Surrogate-model predictions

surrogate r²SCAN+rVV10 gives the CaCu5-type ThIr5(11-21)/bcc Cs(110) interface a work per unit area to separate the interface into two free surfaces of 1.29 J/m².
surrogate r²SCAN+rVV10 gives C2/m As2Te3(100) on Fm-3m RbF(100) a work per unit area to separate the interface into two free surfaces of 0.16 J/m².
surrogate r²SCAN+rVV10 gives the cubic ZrIr3(111)/orthorhombic PbBr2(001) interface (remark: this method failed a lab check: work of separation) a work per unit area to separate the interface into two free surfaces of 1.3 J/m².
surrogate r²SCAN+rVV10 predicts that P63/mmc Zn(0001) on P-6m2 InSe(0001) (remark: this method failed a lab check: work of separation) has a work per unit area to separate the interface into two free surfaces of 0.34 J/m².
surrogate r²SCAN+rVV10 gives the cubic Ir(111)/hexagonal ScB2(0001) interface a work per unit area to separate the interface into two free surfaces of 5.41 J/m².
surrogate r²SCAN+rVV10 predicts that Pm-3m Ba3SnO(100) on Fm-3m Pt(100) has a work per unit area to separate the interface into two free surfaces of 3.12 J/m².
surrogate r²SCAN+rVV10 predicts that a CuAu(101)/Nb2O5(111) (B-type pentoxide structure) stack (remark: this method failed a lab check: a work of adhesion's change between two substrates) has a reversible work per unit area to separate the interface into two free surfaces of 0.7 J/m².
surrogate r²SCAN+rVV10 predicts that the tetragonal Ta5Si3(110)/3C-Ag(100) interface has a work per unit area to separate the interface into two free surfaces of 2.71 J/m².
surrogate r²SCAN+rVV10 predicts that a K(110)/B-terminated TaB2(0001) (aluminium diboride structure) stack (remark: this method has passed no lab check, and failed one on pairs that react) has a reversible work per unit area to separate the interface into two free surfaces of 1.44 J/m².
surrogate r²SCAN+rVV10 gives the α-CaF2(110)/cubic GaSb(110) interface a work per unit area to separate the interface into two free surfaces of 0.26 J/m².
surrogate r²SCAN+rVV10 predicts that the orthorhombic Pd3S(001)/cubic C(111) interface (remark: this method failed a lab check: work of separation) has a work per unit area to separate the interface into two free surfaces of 3.26 J/m².
surrogate r²SCAN+rVV10 predicts that the hexagonal NiAs(10-10)/tetragonal TaMoN(001) interface has a work per unit area to separate the interface into two free surfaces of 1.3 J/m².